# Learned estimates of DFT results for possibly hypothetical materials

ML-DFT-r2SCAN predicts that VPt₂/GaAs(001) has an interface energy of 0.90 J/m².

ML-DFT-r2SCAN gives Hf₂Ga₃/AlAs(110) an interface energy of 0.99 J/m².

ML-DFT-r2SCAN predicts that RhPb₂/CdS(0001) has an interface energy of 0.33 J/m².

ML-DFT-r2SCAN gives Ta₃Sn/Si(111) an interface energy of 0.43 J/m².

ML-DFT-r2SCAN predicts that MoNi₃/Si(110) has an interface energy of -0.33 J/m².

ML-DFT-r2SCAN predicts that Pt2Ge on In2AsP(110) has an interface energy of 0.31 J/m².

ML-DFT-r2SCAN gives TiSb₂/InGaP₂(001) an interface energy of 0.70 J/m².

ML-DFT-r2SCAN predicts that LaSi2 on Cd2SeTe(001) has an interface energy of -0.93 J/m².

ML-DFT-r2SCAN predicts that Er on 4H-SiC(000-1) has an interface energy of 0.77 J/m².

ML-DFT-r2SCAN predicts that HfMo₂/Ge(001) has an interface energy of 0.44 J/m².

ML-DFT-r2SCAN predicts that HfRh₃/c-BN(110) has an interface energy of 3.55 J/m².

ML-DFT-r2SCAN gives Nb3Au2 on c-BN(110) an interface energy of 3.56 J/m².

ML-DFT-r2SCAN gives Rh₂Ge/In₂AsP(001) an interface energy of 0.57 J/m².

ML-DFT-r2SCAN predicts that Nb₂AlC/β-Ga₂O₃(010) has an interface energy of -0.43 J/m².

ML-DFT-r2SCAN gives HfPd₃/Si(110), with Mo segregation an interface energy of 0.90 J/m².

ML-DFT-r2SCAN predicts that Pt₃In/InGaP₂(110) has an interface energy of 0.01 J/m².

ML-DFT-r2SCAN predicts that ErGa₃/4H-SiC(0001) has an interface energy of 1.44 J/m².

ML-DFT-r2SCAN gives Y₃Si₅/AlN(0001) an interface energy of 1.44 J/m².

ML-DFT-r2SCAN predicts that Y₂Au/Ga₂AsP(001) has an interface energy of -1.56 J/m².

ML-DFT-r2SCAN gives Nb₃Pb/ZnTe(110) an interface energy of 0.78 J/m².

ML-DFT-r2SCAN predicts that WB2 on CdSe(0001) has an interface energy of 1.56 J/m².

ML-DFT-r2SCAN predicts that NbAl₃/Ga₂AsSb(001) has an interface energy of 1.25 J/m².

ML-DFT-r2SCAN gives NiSi on InGaP2(001) an interface energy of 1.17 J/m².

ML-DFT-r2SCAN gives TiSe/4H-SiC(0001) an interface energy of 1.96 J/m².

ML-DFT-r2SCAN gives NiSi/4H-SiC(0001) an interface energy of 1.94 J/m².

ML-DFT-r2SCAN gives Nb3Ir on AlGaSb2(001) an interface energy of 0.90 J/m².

ML-DFT-r2SCAN predicts that VB/ZnS(110) has an interface energy of 2.06 J/m².

ML-DFT-r2SCAN predicts that YAs on BeTe(001) has an interface energy of 0.21 J/m².

ML-DFT-r2SCAN predicts that HfPd3 on InGaP2(110) has an interface energy of 1.00 J/m².

ML-DFT-r2SCAN predicts that Ca3Au on O-terminated diamond(001) has an interface energy of -4.81 J/m².

ML-DFT-r2SCAN predicts that ScPd₃/InAlAs₂(110) has an interface energy of 0.40 J/m².

ML-DFT-r2SCAN predicts that NiB/6H-SiC(000-1) has an interface energy of 1.45 J/m².